Estimated by a model fitted to DFT

Compound & Symmetry & System & Theory & Result \\
\hline
zinc-blende CdTe & F-43m & Ag on Cd's site next to Si on Te's site & surrogate DFT-HSE06 & E$_{bind}$ (Ag$_{Cd}$ (q = 0) + Si$_{Te}$ (q = 0) + h⁺ → (Ag$_{Cd}$-Si$_{Te}$) (q = +1), positive means attraction) 0.8 eV \\
4H-SiC & - & Si vacancy complexed with Ni at an interstitial site (V$_{Si}$–Ni$_{i}$) & estimated DFT-HSE06 & E$_{bind}$ (neutral pair from neutral constituents, positive means attraction) 3.08 eV \\
sapphire (Al$_2$O$_3$) & - & Ga replacing Al complexed with Mo replacing Al (Ga$_{Al}$–Mo$_{Al}$) & ML-predicted DFT-HSE06 & E$_{bind}$ (neutral pair from neutral constituents, positive means attraction) 0.02 eV \\
diamond (C) & - & substitutional P complexed with Cr at an interstitial site (P$_{C}$–Cr$_{i}$) & ML-estimated DFT-HSE06 & E$_{bind}$ (P$_{C}$ (q = +1) + Cr$_{i}$ (q = -1) → (P$_{C}$-Cr$_{i}$) (q = 0), positive means attraction) 2.49 eV \\
monoclinic ZrO$_2$ & P2$_1$/c, no. 14 & Cl replacing O complexed with Fe at an interstitial site (Cl$_{O}$–Fe$_{i}$) & estimated DFT-HSE06 & E$_{bind}$ (Cl$_{O}$ (q = +1) + Fe$_{i}$ (q = +1) → (Cl$_{O}$-Fe$_{i}$) (q = +2), positive means attraction) -0.06 eV \\
diamond cubic Si & Fd-3m & Ag on Si's site next to interstitial C & ML-DFT-HSE06 & E$_{bind}$ (Fermi level at the conduction band minimum, positive means attraction) 1.45 eV \\
molybdenite (MoS$_2$) & P6$_3$/mmc, no. 194 & Mo vacancy complexed with Li at an interstitial site (V$_{Mo}$–Li$_{i}$) & surrogate DFT-HSE06 & E$_{bind}$ (V$_{Mo}$ (q = -3) + Li$_{i}$ (q = +1) → (V$_{Mo}$-Li$_{i}$) (q = -2), positive means attraction) 1.92 eV \\
h-BN & P6$_3$/mmc, no. 194 & S replacing N complexed with Sb replacing B (S$_{N}$–Sb$_{B}$) & surrogate DFT-HSE06 & E$_{bind}$ (neutral pair from neutral constituents, positive means attraction) 2.31 eV \\